# Output of a DFT surrogate for real and hypothetical materials (not calculations)

1. Co₇Zn₂Sc₅HfB₂ [P4/mbm]: ML-r2SCAN meta-GGA absorptive part ε_2 of the interband dielectric function averaged from 800 to 2500 nm 35.2
2. Sc4Hf2Zr [Cmmm]: ML-r2SCAN meta-GGA absorptive part ε_2 of the interband dielectric function averaged from 800 to 2500 nm 39.6
3. Cr₉Ta₆Sc₂B₁₂C [C2/m]: ML-r2SCAN meta-GGA absorptive part ε_2 of the interband dielectric function averaged from 800 to 2500 nm 41.1
4. Au₂Ba₂P [C2/m]: ML-r²SCAN+rVV10 absorptive part ε_2 of the interband dielectric function averaged from 800 to 2500 nm 9.8
5. IrRhAu₂ [Cmcm]: ML-r2SCAN meta-GGA absorptive part ε_2 of the interband dielectric function averaged from 800 to 2500 nm 67.7
6. In₃Si₁₂Hf [P4/mmm]: ML-r2SCAN meta-GGA absorptive part ε_2 of the interband dielectric function averaged from 800 to 2500 nm 40.9
7. Zn₃Au₂Mg₄ [C2/m]: ML-r2SCAN meta-GGA absorptive part ε_2 of the interband dielectric function averaged from 800 to 2500 nm 52.8
8. GaMgYCa [P4mm]: ML-r2SCAN meta-GGA absorptive part ε_2 of the interband dielectric function averaged from 800 to 2500 nm 35.5
9. Pt₃IrSc₃ [R3̄]: ML-r2SCAN meta-GGA absorptive part ε_2 of the interband dielectric function averaged from 800 to 2500 nm 48.6
10. In₁₀Sc₃Zr₉Mg₂ [P4̄3m]: ML-r2SCAN meta-GGA absorptive part ε_2 of the interband dielectric function averaged from 800 to 2500 nm 36.3
11. PtPd₆Nb₂ [Fmmm]: ML-r2SCAN meta-GGA absorptive part ε_2 of the interband dielectric function averaged from 800 to 2500 nm 42.4
12. Ga₂Cu₄Si₃Pt₉ [I4]: ML-r2SCAN meta-GGA absorptive part ε_2 of the interband dielectric function averaged from 800 to 2500 nm 36.7
13. PdMg₆Si [Amm2]: ML-r2SCAN meta-GGA absorptive part ε_2 of the interband dielectric function averaged from 800 to 2500 nm 52.4
14. Ni₄OsY₃ [P4/mmm]: ML-r2SCAN meta-GGA absorptive part ε_2 of the interband dielectric function averaged from 800 to 2500 nm 42.2
15. YSc2Zr [C2/m]: ML-r2SCAN meta-GGA absorptive part ε_2 of the interband dielectric function averaged from 800 to 2500 nm 38.8
16. Zn₂AgRhSc₄ [R3̄m]: ML-r2SCAN meta-GGA absorptive part ε_2 of the interband dielectric function averaged from 800 to 2500 nm 23.4
17. Zn₇Cu₁₁Pd₂ [Pmmm]: ML-r2SCAN meta-GGA absorptive part ε_2 of the interband dielectric function averaged from 800 to 2500 nm 36.5
18. Au₃Cr [P4/mmm]: ML-r2SCAN meta-GGA absorptive part ε_2 of the interband dielectric function averaged from 800 to 2500 nm 43.4
19. Ga₄Au₂Y₃ [C2/m]: ML-r2SCAN meta-GGA absorptive part ε_2 of the interband dielectric function averaged from 800 to 2500 nm 32.4
20. Ru₂Pd₇Ir₉Cu₄Fe₂ [C2]: ML-r2SCAN meta-GGA absorptive part ε_2 of the interband dielectric function averaged from 800 to 2500 nm 88.2
21. La₃BSbCl₃ [P2₁/m]: ML-r2SCAN meta-GGA absorptive part ε_2 of the interband dielectric function averaged from 800 to 2500 nm 4.3
22. ZnRu₂YTi₄ [R3̄m]: ML-r2SCAN meta-GGA absorptive part ε_2 of the interband dielectric function averaged from 800 to 2500 nm 39.9
23. Sn₄CuMg₂Eu₂ [Amm2]: ML-r2SCAN meta-GGA absorptive part ε_2 of the interband dielectric function averaged from 800 to 2500 nm 29.2
24. AgRh₄W [Pmmm]: ML-r2SCAN meta-GGA absorptive part ε_2 of the interband dielectric function averaged from 800 to 2500 nm 76.6